## V (110)/MoC (10−10)
ML-r2SCAN+rVV10 results
remark: this method failed a lab check
work of adhesion (lesser of the work of separation and twice the metal surface energy): 6.1 J m⁻²

## Co (0001)/Ca-terminated CaZrO3 (010)
ML-r2SCAN+rVV10 results
remark: this method failed a lab check
work of adhesion (lesser of the work of separation and twice the metal surface energy): 1.28 J m⁻²

## Y (0001)/W2C (111)
ML-r2SCAN+rVV10 results
remark: this method failed a lab check
work of adhesion (lesser of the work of separation and twice the metal surface energy): 2.33 J m⁻²

## Mg (0001)/GaN (10−10)
ML-r2SCAN+rVV10 results
remark: this method failed a lab check
work of adhesion (lesser of the work of separation and twice the metal surface energy): 1.34 J m⁻²

## Al3Sc(111) on ZrO2(111) (baddeleyite structure)
ML-r2SCAN+rVV10 results
remark: this method failed a lab check
work of adhesion (lesser of the work of separation and twice the metal surface energy): 1.18 J m⁻²

## Na (110)/AlF3 (10−10)
ML-r2SCAN+rVV10 results
remark: this method failed a lab check
work of adhesion (lesser of the work of separation and twice the metal surface energy): 0.388 J m⁻²

## Os (0001)/Y2O3 (110)
ML-r2SCAN+rVV10 results
remark: this method failed a lab check
work of adhesion (lesser of the work of separation and twice the metal surface energy): 1.40 J m⁻²

## Ni(001) on Y2Si2O7(110) (thortveitite structure)
ML-r2SCAN+rVV10 results
remark: this method failed a lab check
work of adhesion (lesser of the work of separation and twice the metal surface energy): 1.32 J m⁻²

## CuAu(101) on WSi2(101) (molybdenum disilicide structure)
ML-r2SCAN+rVV10 results
remark: this method failed a lab check
work of adhesion (lesser of the work of separation and twice the metal surface energy): 2.82 J m⁻²

## TiN (001)/SrO-terminated SrTiO3 (001)
ML-r2SCAN+rVV10 results
remark: this method failed a lab check
work of adhesion (lesser of the work of separation and twice the metal surface energy): 0.86 J m⁻²

## Mo (110)/OsO2 (110)
ML-r2SCAN+rVV10 results
remark: this method failed a lab check
work of adhesion (lesser of the work of separation and twice the metal surface energy): 4.03 J m⁻²

## AgMg (110)/layered boron nitride-structured BN (0001)
ML-r2SCAN+rVV10 results
remark: this method failed a lab check
work of adhesion (lesser of the work of separation and twice the metal surface energy): 0.309 J m⁻²

## CuPd (110)/PbO (001)
ML-r2SCAN+rVV10 results
remark: this method failed a lab check
work of adhesion (lesser of the work of separation and twice the metal surface energy): 1.02 J m⁻²

## TiN (001)/B2O3 (01−11)
ML-r2SCAN+rVV10 results
remark: this method failed a lab check
work of adhesion (lesser of the work of separation and twice the metal surface energy): 0.428 J m⁻²

## TiN (001)/SrMoO4 (001)
ML-r2SCAN+rVV10 results
remark: this method failed a lab check
work of adhesion (lesser of the work of separation and twice the metal surface energy): 0.85 J m⁻²

## Pd (001)/HfN (001)
ML-r2SCAN+rVV10 results
remark: this method failed a lab check
work of adhesion (lesser of the work of separation and twice the metal surface energy): 4.10 J m⁻²